Estimated by a model fitted to DFT

At the ML-estimated HSE06 level, Au migration by the interstitial mechanism in ZrO2 (P42/nmc) (tetragonal, charge +1) shows an activation energy for migration of 1.67 eV.